| crystal | space group | system | functional | remark | result |
|---|---|---|---|---|---|
| glassy Te-Sb-Se (22 at.% Sb and 5 at.% Se, balance Te) | - | - | ML-r²SCAN+rVV10 | a learned potential made the glass | Young's modulus 20.5 GPa |
| glassy TiSiLaON (22 at.% Ti, 8.7 at.% Si, 4.2 at.% La, 59.9 at.% O and 5.2 at.% N) | - | - | an ML model of a learned potential | - | density 4.16 g/cm³ |
| 1L MoSe₂ channel with a Si₀.₈V₀.₂O₂.₁ dielectric | - | - | ML-r²SCAN with hybrid band edges | a learned potential made the glass; this method failed a lab check | electron barrier 1.16 eV |
| Zn₂Cd₂Cu₂GeS₇ | Imm2 | temperature: 300 | ML-r2SCAN | - | mean lattice thermal conductivity with one isotope of each element at 300 K by the Boltzmann equation in r2SCAN 4.8 W/(m K) |
| LaIn4SrSe8 | Im-3m | - | ML-r²SCAN+rVV10 | - | energy of formation -1.10 eV per atom |
| glassy tantalum tungsten oxide (W/(Ta+W) = 0.4) | - | - | ML-r²SCAN+rVV10 | a learned potential made the glass | formation energy -2.68 eV/atom |
| RuMnSr₄O₈ | C2 | - | ML-r²SCAN+U | without LO-TO splitting | top optical phonon 718 cm⁻¹ |
| NbRb₃Te₄ | I-43m | rubidium on the tellurium site | ML-DD-RSH-CAM | further charges may be stable | transition level above valence band (0/-1) 2.12 eV |